Approximate values from a learned model.

1. MgCo2Sn2 (Pmmn, no. 59): ML-r²SCAN energy of formation 0.02 eV/atom
2. Cmme Pb2OClF(001) on P42/mnm SnO2(110), fit 2: ML-r²SCAN+rVV10 with HSE06 band edges valence offset (film less substrate) 1.02 eV
3. AlAs/HgS interface (substrate: AlAs(110)): ML-HSE06 + SOC (remark: this method failed a lab check) electron barrier from the first layer into the second -1.36 eV
4. Zn (0001)/GaS monolayer: ML-r²SCAN+rVV10 with HSE06 band edges (remark: this method failed a lab check) electron barrier 0.64 eV